Surrogate-model predictions

At the ML-estimated HSE06 level, interstitial Mo atoms in charge state +1 in zinc-blende InP shows a kinetic barrier to long-range diffusion of 1.18 eV.
At the surrogate r2SCAN level, Cl(N) diffusing via V(N) in the +3 charge state in cubic BN shows a migration enthalpy of 6.79 eV.
According to ML-r2SCAN, vacancy-mediated Ta_Zn (V_Zn partner) [0] in ZnS (F-43m) (zinc-blende) has a rate-limiting migration barrier of 1.7 eV.
At the ML-HSE06 level, migration of interstitial As in ZnO (P63mc) (wurtzite, charge +5) shows a hopping barrier for long-range diffusion of 2.01 eV.
At the ML-estimated r2SCAN level, Ta interstitial carrying total charge +3 in In2O3 (Ia-3) (bixbyite) shows a migration energy of 1.87 eV.
At the ML-r2SCAN level, Co migration by the interstitial mechanism in SiC (F-43m) (3C, charge +3) shows a migration barrier of 3.52 eV.
According to ML-estimated HSE06, migration of interstitial Ru in TiO2 (P42/mnm) (rutile, charge +3) has a kinetic barrier to long-range diffusion of 2.25 eV.
At the ML-estimated r2SCAN level, interstitial Sb atoms [+3] in YOF (rhombohedral) shows a diffusion barrier of 2.22 eV.
According to ML-estimated r2SCAN, diffusing I interstitials [-1] in monoclinic ZrO2 has an energy barrier for diffusion (excluding formation) of 1.74 eV.
According to ML-estimated HSE06, interstitial Mn in charge state +4 in Al2O3 (corundum) has a diffusion barrier of 3.57 eV.
According to ML-r2SCAN, B on the Co site paired with a Co vacancy in hcp Co has a diffusion barrier of 0.79 eV.
According to estimated r2SCAN, substitutional F on the O sublattice diffusing with a O vacancy, q = +3 in BeO (wurtzite) has a diffusion barrier of 1.87 eV.
At the ML-predicted HSE06 level, the +4 state of diffusing Ge interstitials in YF3 (Pnma) (orthorhombic) shows a migration barrier of 2 eV.
According to estimated HSE06, interstitial Mn in charge state +2 in ZnSe (zinc-blende) has a long-range migration barrier of 0.58 eV.
According to surrogate r2SCAN, Br interstitial in the -1 charge state in zinc-blende AlAs has a kinetic barrier to long-range diffusion of 1.11 eV.
According to ML-HSE06, interstitial Mn atoms [0] in Y2O3 (Ia-3) (bixbyite) has a diffusion barrier of 0.76 eV.
According to ML-r2SCAN, interstitial silver diffusion in La2O3 (P-3m1) (hexagonal, charge +2) has a migration barrier of 1.14 eV.
At the ML-HSE06 level, migration of interstitial P in Ge (Fd-3m) (diamond-cubic, charge -1) shows a migration barrier of 0.69 eV.
According to ML-predicted r2SCAN, As(i), q = +5 in HfSiO4 (I41/amd) (zircon-type) has a migration barrier of 1.51 eV.
At the ML-predicted r2SCAN level, Pt-site Cd with an adjacent Pt vacancy in Pt (Fm-3m) (fcc) shows a migration barrier of 1.46 eV.
At the surrogate r2SCAN level, Co migration by the interstitial mechanism in LiTaO3 (R3c) (rhombohedral, charge +1) shows a migration energy of 1.39 eV.
According to surrogate r2SCAN, Sc on the Cu site paired with a Cu vacancy in fcc Cu has a migration barrier of 0.82 eV.
According to ML-predicted r2SCAN, diffusing Fe interstitials [+3] in Si3N4 (P63/m) (β-phase) has a diffusion barrier of 0.54 eV.
According to ML-estimated r2SCAN, the interstitial P atom carrying total charge -1 in tetragonal SrTiO3 has a hopping barrier for long-range diffusion of 1.23 eV.
At the ML-predicted r2SCAN level, Mg on C moving with a neighbouring V_C with charge 0 in C (diamond-cubic) shows a migration barrier of 8.83 eV.
At the estimated HSE06 level, the interstitial Se atom [+2] in garnet Y3Al5O12 shows a diffusion barrier of 1.19 eV.
According to ML-estimated r2SCAN, vacancy-mediated Mn_Sn (V_Sn partner) carrying total charge -4 in SnO2 (P42/mnm) (rutile) has a migration energy of 2.71 eV.
At the estimated r2SCAN level, the Cl_O–V_O complex in charge state +3 in bixbyite Sc2O3 shows a migration enthalpy of 1.84 eV.
At the ML-predicted HSE06 level, interstitially diffusing Ta carrying total charge +1 in Si2N2O (Cmc21) (orthorhombic) shows an activation energy for migration of 0.89 eV.
At the ML-estimated r2SCAN level, O on Te moving with a neighbouring V_Te [+2] in CdTe (zinc-blende) shows a migration barrier of 1.24 eV.
According to surrogate r²SCAN, diffusion of interstitial vanadium in bulk 2H-tungsten disulfide (q = +2) has a migration barrier of 1.4 eV.
According to surrogate r2SCAN, the interstitial Ti atom in the +3 charge state in BAs (zinc-blende) has a long-range migration barrier of 2.61 eV.